Surrogate-model predictions

monoclinic HfO2, first-neighbour pair formed by Nb at a site normally held by Hf and an extra F atom between lattice sites by ML-HSE06 => binding energy associated with Nb_Hf(+1) + F_i(0) → Nb_Hf–F_i(+1) -0.02 eV
4H-SiC in P63mc, Ca_Si-Cl_C pair by ML-estimated HSE06 => binding energy (positive if they attract) (Ca_Si(-1) + Cl_C(+3) → Ca_Si–Cl_C(+2)) 2.8 eV
wurtzite GaN in P63mc, first-neighbour pair formed by substitutional As on the Ga site and one I atom in place of a host N atom by ML-predicted HSE06 => pair binding energy (As_Ga(0) + I_N(0) → As_Ga–I_N(0)) 1.02 eV
theta-Al2O3, N_O-Sr_Al pair by surrogate HSE06 => binding energy (positive if they attract) (N_O(0) + Sr_Al(-1) → N_O–Sr_Al(-1)) 0.08 eV
c-Si, nearest-neighbor pair of a Si atom at an interstitial site and a Cr interstitial by ML-HSE06 => binding energy of the pair in charge state 0 2.24 eV